Compound & Space group & Case & Functional & Remark & Result \\
\hline
Ni(001)/CeO$_{2}$(110) interface & - & - & ML-r²SCAN+rVV10 with HSE06 band edges & - & Φ$_{Bn}$ 0.87 eV \\
Y-Cu-Al compound YCuAl$_{2}$ & Cmmm & - & ML-DFT-r2SCAN & - & G 57 GPa \\
Cd2ZnTeS2 & Cmc21 & (001) surface & ML-r²SCAN+rVV10 & - & ionization potential 5.93 eV \\
(Ce,Hg)O$_{x}$-inserted amorphous SiO$_{2}$/HfO$_{2}$ (inserted cations: 75% Ce, 25% Hg) & - & - & ML-DFT-r2SCAN & a learned potential made the glass; this method failed a lab check; the HfO2 is largely crystalline & gate threshold voltage shift -0.558 V \\
NaNbO3/KNbxSb1−xO3 (x = 0.5) heterostructure, strained to BiAl0.25Sc0.75O3 (001) & - & - & an ML model of a dielectric-dependent hybrid + spin-orbit coupling & this method failed a lab check & valence band offset ΔE$_{v}$ (positive if lower in KNb$_{0.5}$Sb$_{0.5}$O$_{3}$) 0.40 eV \\
Sc-Fe-Au compound ScFeAu$_{2}$ & P6$_{3}$/mmc & - & ML-DFT-r2SCAN & - & bulk modulus K 126 GPa \\
In-Ni-Rh compound In$_{4}$NiRh & F$\bar{4}$3m & neutral vacancy on the In sublattice, In-rich growth conditions & ML-DFT-r2SCAN & - & energy of formation 1.01 eV \\
CuCoAs$_{2}$S$_{6}$(1 0 0) slab & C2 & - & ML-r²SCAN+rVV10 & - & ionization potential 5.63 eV \\
C12H9Cl2AuN3S & Cc & - & ML-r²SCAN+rVV10 & - & hole effective mass 8.9 mₑ \\
Cu2Pt3O8 & C2/m & - & ML-DFT-HSE06 & - & electronic part of the relative permittivity (ε$_{el}$) 6.33 \\
Mg3CdAl3 & C2/m & (20-1) surface & ML-DFT-PBEsol & - & work function φ 3.83 eV \\
Ba$_{3}$As$_{3}$I$_{2}$ & Pnma & - & ML-DFT-HSE06 & - & estimated band gap 0.21 eV \\